Neural-network predictions for known or invented materials (not calculations)

Formula  Space group  Method  Piezoelectric coefficient d33 maximized over crystal orientation [pC/N]
Cu2InGaS4  I-4  ML-r2SCAN  2.5
MgONP  I212121  ML-r2SCAN+rVV10 and r2SCAN  4.5
Ba2Si5N8  Pmn21  ML-r2SCAN  0.9
Na2PuGa2SiTeS3  Imm2  ML-r2SCAN  8.1
AgNiRhF6  P312  ML-r2SCAN+U and HSE06  1.8
Mg3Y4O9  R32  ML-r2SCAN  2.1
Rb5Sn5Bi5Te6S9  C2  ML-r2SCAN+rVV10 and r2SCAN  11.0
La2PbMoO8  I-4  ML-r2SCAN  22.0
Na5Y4Si4O16F  I-4  ML-r2SCAN  1.7
Li2MgC  P-43m  ML-r2SCAN  2.2
NiGa2O2S2  P1  ML-r2SCAN  6.7
NaBi5S8  F-43m  ML-r2SCAN+rVV10 and r2SCAN  6.5
La24NpBi7Te48  Cm  ML-r2SCAN+rVV10 and r2SCAN  7.3
Ra3Y4O9  R32  ML-r2SCAN  0.7
ZnNiSnF6  P312  ML-r2SCAN+U and HSE06  8.1
SrCa2HOF5  P212121  ML-r2SCAN  1.3
Mg2ZnAs2  Cmc21  ML-r2SCAN  27.7
Ti2Ba2O7  P1  ML-r2SCAN+U and HSE06  14.6
SrNdAl3O7  Cmm2  ML-r2SCAN  4.9
Sr4NdO(BO3)3  Cm  ML-r2SCAN and HSE06  9.2
AgZn(CO3)F  P-6c2  ML-r2SCAN  2.3
CoMn3Te4  P-4m2  ML-r2SCAN+rVV10 and PBEsol+U  3.4
Ta2RuNiSn2  Cm  ML-r2SCAN  6.7
RbHTeOF4  P21  ML-r2SCAN  8.4
LaY3V4O16  C222  ML-r2SCAN  0.0
KErSiS4  P212121  ML-r2SCAN+rVV10 and r2SCAN  0.8
KSbAs2O6  P21  ML-r2SCAN  13.2
CdBeSe2  Pna21  ML-r2SCAN  2.0
Rb3KZn2Pb2  Pm  ML-r2SCAN  6.0
Ta12WO33  C2  ML-r2SCAN  0.6
Be3Mn4Si3O12Se  P-43n  ML-r2SCAN+U and HSE06  1.8
Li2Ga2SiS6  Fdd2  ML-r2SCAN  7.1